Estimates from a network trained on simulations for possibly hypothetical materials.

| crystal | symmetry | system | functional | remark | formation energy at the VBM for charge state +1 [eV] |
|---|---|---|---|---|---|
| Ba$_2$InO$_3$F | P4/nmm | Br-for-O substitution (BrO), in the growth that favours it most | ML-r²SCAN with HSE06 band edges | further charges may be stable | -0.2 |
| La$_6$Al$_2$GeS$_{14}$ | P3 | H interstitial defect (H$_{\mathrm{i}}$), in the growth that favours it most | ML-r²SCAN with HSE06 band edges | further charges may be stable | -0.2 |